Estimates, from a fitted model

For each compound: ML-estimated thermal conductivity k [W/m·K]; ML-estimated Debye temperature [kelvins]; ML-estimated bulk modulus K [GPa]; ML-estimated highest optical phonon frequency [cm⁻¹]
BaCo2Te3O12 is 2.7, 353, 76, 810
Ba2EuAl2As4 is 1.3, 233, 47, 350
Ce₀.₉₂Lu₀.₀₈O₂ is 9, 446, 210, 510
CaMg₈As₆ is 3.9, 364, 51, 290
MnMo₂Ni₂Sb₁₂ is 4.9, 256, 90, 260
Lu2GeO5 (C2/c) is 4.3, 370, 110, 860
LiTlI₂ is 0.37, 114, 15, 200
Cu₃NbS₃.₂₈Se₀.₇₂ is 2.9, 285, 45, 430
Al3Si6N11 is 24, 942, 210, 1000
CuAsS₂ is 1.8, 303, 51, 370
Zn0.96Mn0.04Te is 7.2, 219, 50, 200
GaGeTe3 is 1.0, 181, 35, 300
CuRh₂ is 61, 408, 210, 250
Na0.08Cs0.92GaSb4 is 0.9, 164, 24, 230
Ge₀.₉₈Si₀.₀₂Se is 1.6, 220, 36, 270
LiBiSeO is 1.1, 232, 61, 510
Sb4Pd3Au3 is 17, 172, 110, 180
Al₂Ti₂O₇ is 4.5, 680, 150, 910
EuZnSO is 2.5, 293, 75, 450
Tb₃NbRu₃Se₃S is 2.4, 245, 120, 360
CsAgS is 0.61, 131, 17, 270
YbHo3Zn4O10 is 3.8, 407, 140, 690
Al5Ho3O12 is 9, 638, 190, 870
CdGeN2 is 21, 460, 160, 810
CdCo(PO₄)(ONa) is 2.2, 420, 90, 1100
NaTl₃Te₂ is 0.45, 110, 21, 140
Ni(ClO₃)₂ is 2.9, 310, 28, 1200
As₂Au is 15, 225, 100, 220
Mn0.7Mg0.3Pd2 is 42, 315, 140, 250
Rb2CO2 is 1.2, 210, 25, 1400
K2SeS3 is 0.9, 194, 15, 440
AgBiTeO (P4/nmm, No. 129) is 0.61, 177, 66, 370